ML-r2SCAN+rVV10 predicts that AgBi$_{5}$Te$_{2}$ (R3m) (remark: without LO-TO splitting) has a top optical phonon of 142 cm-1.
ML-DFT (r2SCAN) gives Sr2Y3Ga3O11 (P1) (remark: without LO-TO splitting) a top optical phonon of 712 cm-1.
ML-r2SCANh predicts that MgZrSnO$_{4}$ (P2$_{1}$/c) (remark: without LO-TO splitting) has a top optical phonon of 718 cm-1.
ML-DFT (r2SCAN) gives Zn$_{2}$OS (I$\bar{4}$2d) (remark: without LO-TO splitting) a top optical phonon of 476 cm-1.
ML-DFT (r2SCAN) gives Lu$_{5}$Gd$_{11}$O$_{24}$ (P1) (remark: without LO-TO splitting) a top optical phonon of 591 cm-1.
ML-DFT (r2SCAN) predicts that Pt$_{2}$Ca$_{3}$ (I$\bar{4}$2m) (remark: without LO-TO splitting) has a top optical phonon of 231 cm-1.
ML-r2SCAN+rVV10 gives In$_{6}$PdCu$_{5}$ (C2/m) (remark: without LO-TO splitting) a top optical phonon of 199 cm-1.
ML-HSEsol predicts that BiCd$_{2}$S$_{3}$ (Cc) (remark: without LO-TO splitting) has a top optical phonon of 298 cm-1.
ML-r2SCAN+rVV10 predicts that CsHgAlTe3 (C2/c) (remark: without LO-TO splitting) has a top optical phonon of 354 cm-1.
ML-DFT (r2SCAN) gives Sc$_{3}$HgO (Pm$\bar{3}$m) (remark: without LO-TO splitting) a top optical phonon of 433 cm-1.
ML-DFT (r2SCAN) predicts that W$_{2}$MoN$_{5}$ (P3) (remark: without LO-TO splitting) has a top optical phonon of 841 cm-1.
ML-hybrid DFT (HSE06) predicts that Ca$_{2}$SrO$_{3}$ (Cmcm) (remark: without LO-TO splitting) has a top optical phonon of 517 cm-1.
ML-DFT (r2SCAN) predicts that EuFe$_{4}$Al$_{8}$ (I4/mmm) (remark: without LO-TO splitting) has a top optical phonon of 373 cm-1.
ML-HSEsol predicts that K$_{2}$Y$_{2}$NpS$_{6}$ (C2/m) (remark: without LO-TO splitting) has a top optical phonon of 300 cm-1.
ML-r2SCAN+rVV10 gives Ba2LuCl7 (P21/c) (remark: without LO-TO splitting) a top optical phonon of 270 cm-1.
ML-DFT (r2SCAN) predicts that barium orthogermanate (Fddd) (remark: without LO-TO splitting) has a top optical phonon of 747 cm-1.
ML-DFT (r2SCAN) gives chekhovichite (Bi$_{2}$Te$_{2}$O$_{5}$(TeO$_{3}$)$_{2}$) (remark: without LO-TO splitting) a top optical phonon of 767 cm-1.
ML-r2SCAN+U gives Cd2CoTaO6 (No. 11) (remark: without LO-TO splitting) a top optical phonon of 814 cm-1.
ML-DFT (r2SCAN) gives NbTa2Rh (P4/nmm) (remark: without LO-TO splitting) a top optical phonon of 258 cm-1.
ML-DFT (r2SCAN) gives TiTa2CO2 (Pm) (remark: without LO-TO splitting) a top optical phonon of 683 cm-1.
ML-r2SCAN+U+rVV10 gives Mn(CO$_{3}$)(O$_{2}$) (P1) (remark: without LO-TO splitting) a top optical phonon of 1596 cm-1.
ML-r2SCAN+rVV10 predicts that Cd$_{2}$IClF$_{2}$ (P4mm) (remark: without LO-TO splitting) has a top optical phonon of 325 cm-1.
ML-DFT (r2SCAN) gives YTa2O6 (P42/mnm) (remark: without LO-TO splitting) a top optical phonon of 806 cm-1.
ML-DFT (r2SCAN) gives ScAs (P63/mmc) (remark: without LO-TO splitting) a top optical phonon of 281 cm-1.
ML-r2SCAN+U+rVV10 gives Li3FeO4 (I-43m) (remark: without LO-TO splitting) a top optical phonon of 699 cm-1.
ML-DFT (r2SCAN) predicts that Ba$_{3}$MgTi$_{4}$Te$_{3}$O$_{21}$ (P$\bar{3}$1c) (remark: without LO-TO splitting) has a top optical phonon of 750 cm-1.
ML-DFT (r2SCAN) gives Er$_{8}$TeSe$_{7}$O$_{4}$ (Cm) (remark: without LO-TO splitting) a top optical phonon of 526 cm-1.
ML-DFT (r2SCAN) predicts that TlPbCuSiO$_{4}$ (P422) (remark: without LO-TO splitting) has a top optical phonon of 961 cm-1.
ML-DFT (r2SCAN) predicts that Sc$_{2}$AuAl (Amm2) (remark: without LO-TO splitting) has a top optical phonon of 283 cm-1.
ML-DFT (r2SCAN) predicts that NaAl$_{7}$O$_{2}$N$_{6}$ (C2/m) (remark: without LO-TO splitting) has a top optical phonon of 902 cm-1.
ML-r2SCAN+rVV10 predicts that Na$_{3}$(TeO$_{3}$)(OH) (P2$_{1}$/m) (remark: without LO-TO splitting) has a top optical phonon of 3769 cm-1.
ML-r2SCAN+U gives Cr(BF$_{4}$)F$_{2}$ (P2$_{1}$/m) (remark: without LO-TO splitting) a top optical phonon of 1136 cm-1.